Estimates, from a fitted model

Columns: ML-estimated average atomic volume [Å³/atom]; ML-estimated indentation hardness [GPa]; ML-estimated melting temperature T_m [K]; ML-estimated Young modulus [GPa]
Tb3CoGe1.8Sn0.2, 22.2 5.6 1625 115
Na3Pr2Al3O9, 12.49 7.5 1651 143
TiGe3C2N2O9, 15.23 4.82 992 56
Ba7Sc2Se6F8, 23.5 3.03 1620 72
H5O8SmTe2, 12.03 2.76 778 51
Ge3BrF5, 18.92 1.58 462 23.9
CdCl12Rb4Sb2, 30.8 0.82 749 21.4
KMnH4S2Cl3, 19.17 0.81 521 21.6